These calculated values have been blurred a little, so none is exact.

With approximate r2SCAN meta-GGA, the segregation energy (from the interior of InP) for Fe replacing Ga or In at the interface of In$_{0.5}$Ga$_{0.5}$As grown on InP(001) (1.43×10¹⁴ atoms/cm²) is 0.0 eV.
Checked the approximate HSE06 hybrid DFT segregation energy (from the interior of In0.25Ga0.75N) for Mn in place of Ga or In at the interface of In0.25Ga0.75N on GaN(0001) (2.85×10¹⁴ per cm²) (remark: a nearly equal site gives another shift) and got 0.07 eV.
The segregation energy (from the interior of Si0.25Ge0.75) for As_Ge or As_Si at the Ge/Si$_{0.25}$Ge$_{0.75}$(001) heterointerface (1.59×10¹⁴ atoms/cm²) (remark: the alloy is an ordered stand-in), according to approximate HSE06 hybrid DFT, is 0.0 eV.
The approximate HSE06 hybrid DFT segregation energy (from the interior of Ge) for H_i at the Ge/Si(110) heterointerface (1.59×10¹⁴ atoms/cm²) is 0.0 eV.
The approximate HSE06 hybrid DFT segregation energy (from the interior of GaAs) for an interstitial Li atom at the GaAs-on-Ge(110) interface (1.46×10¹⁴ atoms/cm²) is about -0.05 eV.
The predicted segregation energy (from the interior of Ge) for Zn_Ge or Zn_Si at the Ge/Si(110) interface (1.59×10¹⁴ atoms/cm²), using approximate HSE06 hybrid DFT, is 0.1 eV.
For the segregation energy (from the interior of Ge) of Al in place of Ge or Si at the interface of Ge on Si0.25Ge0.75(001) (0.79×10¹⁴ per cm²) (remark: the alloy is an ordered stand-in), approximate r2SCAN meta-GGA yields -0.01 eV.
According to approximate r2SCAN meta-GGA, the segregation energy (from the interior of Ge) for the GaAs/Ge(001) heterojunction with Se replacing an interfacial Ge atom (1.55×10¹⁴ atoms/cm²) equals about -0.43 eV.
For Cl as an interstitial at the interface of GaAs on Ge(110) (1.46×10¹⁴ per cm²), we find the approximate HSE06 hybrid DFT segregation energy (from the interior of Ge) to be -0.4 eV.
Note that the approximate HSE06 hybrid DFT segregation energy (from the interior of Al0.5Ga0.5As) for B replacing Al or Ga at the interface of Al$_{0.5}$Ga$_{0.5}$As grown on GaAs(001) (1.56×10¹⁴ atoms/cm²) is -0.01 eV.
Q: What is the approximate HSE06 hybrid DFT segregation energy (from the interior of In0.5Ga0.5As) for C substituting for As at the In$_{0.5}$Al$_{0.5}$As/In$_{0.5}$Ga$_{0.5}$As(001) heterointerface (1.44×10¹⁴ atoms/cm²)? A: -0.21 eV.
Approximate HSE06 hybrid DFT predicts the segregation energy (from the interior of In0.5Al0.5As) for substitutional Ge on the Al, Ga or In site at the In$_{0.5}$Al$_{0.5}$As/In$_{0.5}$Ga$_{0.5}$As(001) heterointerface (1.44×10¹⁴ atoms/cm²) to be about -0.06 eV.
For the segregation energy (from the interior of Si) for In replacing Ge or Si at the interface between Si$_{0.5}$Ge$_{0.5}$ and the Si(111) substrate (0.65×10¹⁴ atoms/cm²) (remark: the alloy is an ordered stand-in), the approximate r2SCAN meta-GGA value is about -0.2 eV.
The segregation energy (from the interior of GaAs) that approximate r2SCAN meta-GGA assigns to Te substituting for As at the In$_{0.25}$Ga$_{0.75}$As/GaAs(001) heterointerface (0.78×10¹⁴ atoms/cm²) is about 0.0 eV.
The segregation energy (from the interior of Si) for Te replacing Ge or Si at the interface between Si$_{0.5}$Ge$_{0.5}$ and the Si(111) substrate (1.95×10¹⁴ atoms/cm²) (remark: the alloy is an ordered stand-in), according to approximate r2SCAN meta-GGA, is -0.01 eV.
Within approximate HSE06 hybrid DFT, the segregation energy (from the interior of GaAs) for F_i at the In$_{0.5}$Ga$_{0.5}$P/GaAs(001) heterointerface (1.56×10¹⁴ atoms/cm²) comes to about -0.23 eV.
The segregation energy (from the interior of Ge) for the GaAs/Ge(001) heterojunction with Al replacing an interfacial Ge atom (1.55×10¹⁴ atoms/cm²), according to approximate r2SCAN meta-GGA, is about -0.78 eV.
